Surrogate-model predictions for materials that may not exist (not simulated directly).

formula; space group; functional; result
hexagonal Sc3Ir2In3; P-62m; ML-r²SCAN; plasma frequency 4.19 eV
monoclinic LiEuLuS3; C2/m; ML-r²SCAN; plasma frequency 0.58 eV
CaNi5Pt; P4/mmm; ML-r²SCAN; plasma energy in r2SCAN 4.04 eV
triclinic Zn8Ga3PdAu2; P-1; ML-r²SCAN; plasma frequency 5.96 eV
trigonal GeZrTiIn; P31m; ML-r²SCAN; plasma frequency 3.09 eV
Y6AsP2O3; C2/m; ML-r²SCAN; plasma frequency 3.22 eV
tetragonal CaRu2GaP; I4mm; ML-r²SCAN; plasma frequency 2.78 eV
monoclinic Y2AlSi; Pm; ML-r²SCAN; plasma energy in r2SCAN 2.99 eV
tetragonal Pd2SiAu9; P4/mmm; ML-r²SCAN; plasma frequency 5.59 eV
orthorhombic Ba4CaRh2Pd2Ge4H5F; Imm2; ML-r2SCAN, from the Fermi surface; mean plasma frequency 2.68 eV
Sr3Al2Ni8Os3; C2/m; ML-r²SCAN; plasma frequency 2.30 eV
cubic Ba5SrMn5Cd12Au; Pm-3m; ML-r²SCAN; plasma frequency 2.50 eV